Machine-learning estimates, not calculations

C2/c LiTa3O8(110) on R-3m BaTiF6(01-12) / surrogate r²SCAN+rVV10 / W_sep 0.8 J m⁻²
cubic SrHg(100) with a Cu3Au-type VIr3(100) overlayer / surrogate r²SCAN+rVV10 / W_sep 3.3 J m⁻²
Fm-3m HfN(100) on Pm-3m CoGa(110) / surrogate r²SCAN+rVV10 / W_sep 2.7 J m⁻²
cubic V3Ge(110) with an orthorhombic RuB2(110) overlayer / surrogate r²SCAN+rVV10 / W_sep 5.4 J m⁻²
monoclinic ScTaO4(110) with a face-centered cubic Ag(100) overlayer / surrogate r²SCAN+rVV10 (remark: this method failed a lab check: work of separation) / W_sep 0.7 J m⁻²
CsCl-type PrMg(111) with a Cu3Au-type HfIr3(100) overlayer / surrogate r²SCAN+rVV10 / W_sep 4.2 J m⁻²
hexagonal MgTe(10-10) with a hexagonal HfB2(10-11) overlayer / surrogate r²SCAN+rVV10 (remark: this method failed a lab check: work of separation) / W_sep 1.2 J m⁻²
TiN(001)–zinc blende-structured BN(110) interface / surrogate r²SCAN+rVV10 (remark: this method failed its lab check) / W_sep 1.1 J m⁻²
rhombohedral Ni3Se2(11-20) with a cubic RuAl(111) overlayer / surrogate r²SCAN+rVV10 / W_sep 4.2 J m⁻²
hexagonal Hf2S(0001) with an orthorhombic V2C(110) overlayer / surrogate r²SCAN+rVV10 / W_sep 4.2 J m⁻²
trigonal MgBr2(0001) with a hexagonal TiB2(0001) overlayer / surrogate r²SCAN+rVV10 (remark: this method failed a lab check: work of separation) / W_sep 0.3 J m⁻²
Mo(110)–Ta-ended Ta2N(10−11) interface / surrogate r²SCAN+rVV10 (remark: this method has passed no lab check, and failed one on pairs that react) / W_sep 4.8 J m⁻²
Hf(0001) on TiSi(001) (FeB structure) / surrogate r²SCAN+rVV10 (remark: this method has passed no lab check, and failed one on pairs that react) / W_sep 3.4 J m⁻²
orthorhombic CuTe(001) with a hexagonal Pt2Ge(11-21) overlayer / surrogate r²SCAN+rVV10 / W_sep 0.8 J m⁻²
β-Mn-type Mo3Al2C(100) with a L12 PaIr3(110) overlayer / surrogate r²SCAN+rVV10 / W_sep 4.7 J m⁻²
cubic Pd3Sn(110) with a rhombohedral Ni3Se2(10-11) overlayer / surrogate r²SCAN+rVV10 / W_sep 2 J m⁻²
Al3Sc(111) on Ta-ended Ta2N(10−11) (ε-Fe2N structure) / surrogate r²SCAN+rVV10 (remark: this method has passed no lab check, and failed one on pairs that react) / W_sep 3.5 J m⁻²
Im-3m Ra(110) on Im-3m W(110) / surrogate r²SCAN+rVV10 / W_sep 1.9 J m⁻²
P63/mmc Ru(10-10) on I222 Ag2BaSnSe4(010) / surrogate r²SCAN+rVV10 (remark: this method failed a lab check: work of separation) / W_sep 2.3 J m⁻²
hexagonal FeSn(0001) with a face-centered cubic Rh(100) overlayer / surrogate r²SCAN+rVV10 / W_sep 4.7 J m⁻²
cubic Pd3Sn(111) with a cubic Laves phase MgCu2(110) overlayer / surrogate r²SCAN+rVV10 / W_sep 2.7 J m⁻²
tetragonal ZnGeP2(100) with an orthorhombic PdS2(001) overlayer / surrogate r²SCAN+rVV10 / W_sep 0.3 J m⁻²
hexagonal HfB2(0001) with a hexagonal Zr(0001) overlayer / surrogate r²SCAN+rVV10 / W_sep 8.1 J m⁻²
hexagonal CaAgP(10-10) with a hexagonal Mg(0001) overlayer / surrogate r²SCAN+rVV10 (remark: this method failed a lab check: work of separation) / W_sep 1.7 J m⁻²